Properties predicted by machine learning for known or invented materials (not simulated directly).

With ML-r²SCAN, we obtain for Nb3Fe3MoPt6Rh3 (Cm) an absorptive part of the interband relative permittivity at 5 eV of 9.9.
With ML-r2SCAN+rVV10, we obtain for La6IrS5 (C2/m) a density of states at the Fermi energy of 0.66 per eV per atom.
Calculations on NdNi4B (P6/mmm) with ML-r²SCAN yield a product of resistivity and electron mean free path along the least favourable axis of 27.1 ×10⁻¹⁶ Ω m².
With ML-r2SCAN+rVV10, we obtain for GeH3CsN2O (P212121) a vibrational free energy at 298 K of 132 meV/atom.
Calculations on HgGaAlTe3S (Pm) with ML-r2SCAN with spin–orbit coupling yield a k-linear spin-splitting coefficient of the valence band of 0.4787 eV Å.
With ML-r²SCAN, we obtain for HgAl4As4S (P2221) an estimated bandgap volume deformation potential αV of -4.10 eV.
With ML-r²SCAN, we obtain for Ti2Ru4Ga3Al (P-4m2) a 450 nm reflectance of 54.3 %.
Calculations on Mg6Sr5Pd (Immm) with ML-r²SCAN yield a plasmonic quality factor −ε1/ε2 at 633 nm of 0.76.
Calculations on Ta2C(01-11) [P-3m1]/Bi2O2Se(103) [I4/mmm] with ML-r2SCAN+rVV10 yield a minimum interfacial distance of 1.96 Å.
Calculations on YLuNi4Sn4 (C2/m) with ML-r²SCAN yield a density of states at the Fermi energy of 0.533 per eV per atom.
With ML-r2SCAN+rVV10 and r2SCAN, we obtain for magnesium indium telluride (I-4) a mean polar LO phonon energy of 21.9 meV.
With ML-r²SCAN, we obtain for NiZn14Al (Amm2) a minimum unscreened plasma energy over polarizations of 6.33 eV.
With ML-r2SCAN+U, we obtain for Cs2MnCo2F13 (I4/mcm) an ωLO,max at Γ of 719 cm^-1.
With ML-r2SCAN shifted to the HSE06 gap, we obtain for Ba3SrPa2O9 (P-3m1) a η_max of an ideal 0.5 μm thick solar cell (direct transitions only) of 0.0 %.
With ML-r²SCAN, we obtain for CsK2SeF7 (Cc) a total integrated IR intensity of 2612 km/mol.
With ML-r²SCAN, we obtain for BaY4S7 (P21/c) a mean phonon frequency of 185 cm^-1.